| crystal | space group | system | functional | remark | result |
|---|---|---|---|---|---|
| C14H8S4 | P-1 | - | ML-HSE06 | - | ε∞ 3.74 |
| MnCu2GeSe2S2 | No. 42 | aluminum on the germanium site (AlGe) | ML-r2SCAN with HSE06 band edges | further charges may be stable | acceptor ionization energy (0/−1) 0.07 eV |
| PbUO4 (lead uranate) | No. 131 | - | ML-r2SCAN | - | hole effective mass mp* 1.19 m₀ |
| Pd4NiMg3La8O24 | No. 8 | V_Pd migration, ion charge: 2, path: the easiest | ML-HSE06 on a learned potential's paths | - | migration energy barrier 2.78 eV |
| KZnSiO5B | No. 19 | - | ML-r2SCAN | - | enthalpy of formation -2.48 eV per atom |
| film of hexagonal BaAg5 (11-21) on rhombohedral RbLaO2 (10-14), lattice match 2 | - | - | ML-r2SCAN+rVV10 | this method failed a lab check | W_sep 0.66 J m⁻² |
| Pd3Nb3O11 | No. 201 | neutral oxygen vacancy (VO), O-rich | ML-r2SCAN | - | defect formation energy 2.37 eV |
| Np2Cl4F | No. 166 | - | ML-HSE06 | - | predicted band gap 0.04 eV |
| Si0.4Al0.29La0.16Sr0.15O1.625 glass | - | - | ML-r2SCAN+rVV10 | a learned potential made the glass | Young's modulus 77 GPa |
| Cu host with N solute at T = 450 K | - | - | ML-r2SCAN | - | ΔG_seg at grain boundaries -0.66 eV |
| a-Zn0.7Ti0.3O1.11N0.12/GaAs heterojunction | - | - | ML-r2SCAN with hybrid band edges | a learned potential made the glass; this method failed a lab check | electron injection barrier 0.69 eV |
| InP/In0.125Al0.875As0.4375Sb0.5625, pseudomorphic on Si0.25Ge0.75(110) | - | - | ML-HSE06 + spin-orbit coupling | this method failed a lab check | band offset CBM(second layer) − CBM(first layer) 0.07 eV |
| AlMn3C2(10-10) surface | No. 194 | - | ML-r2SCAN | - | r²SCAN adsorption energy of NH3 -0.96 eV |
| cubic SrS (100)/half-Heusler YNiSb (100) | - | - | ML-r2SCAN+rVV10 with HSE06 band edges | - | band offset VBM(film) − VBM(substrate) -2.93 eV |
| CoSi2Sn4 | No. 5 | - | ML-r2SCAN | - | enthalpy of formation 0.11 eV per atom |
| amorphous Ge35Si9Se56 | - | - | an ML model of a learned potential | - | mass density 4.26 g/cc |
| Ga4LaTlI8 | No. 82 | - | ML-r2SCAN+rVV10 | - | predicted band gap 2.25 eV |
| B80N11Zn9 glass (2.709 g/cm3) | - | - | ML-r2SCAN+rVV10 | a learned potential made the glass | ΔE_form 0.05 eV per atom |
| CaTiO3/YInO3, pseudomorphic on LSAT(001) | - | - | an ML model of a dielectric-dependent hybrid + spin-orbit coupling | this method failed a lab check | band offset VBM(first layer) − VBM(second layer) -0.20 eV |
| Ti4LaS8 | No. 166 | - | ML-r2SCAN, quasi-harmonic to first order | - | r²SCAN orientation-averaged coefficient of linear thermal expansion at 300 K 11.9 ppm/K |
| β-Al1.5In0.25Ga0.25O3/β-In0.5Ga1.5O3 on β-Ga2O3(−201) | - | - | an ML model of a dielectric-dependent hybrid + spin-orbit coupling | this method failed a lab check | band offset VBM(first layer) − VBM(second layer) -0.53 eV |
| Al0.0625Ga0.9375As0.5Sb0.5/Ge, pseudomorphic on GaAs(110) | - | - | ML-HSE06 + spin-orbit coupling | this method failed a lab check | band offset VBM(first layer) − VBM(second layer) 0.01 eV |
| Cu4LaNaAs4 | No. 164 | - | ML-PBEsol | - | modulus of rigidity 23.2 GPa |
| Sc3Rb2KTe6 | No. 18 | potassium vacancy (VK) | ML-HSE06 | further charges may be stable | acceptor ionization energy (0/−1) 0.05 eV |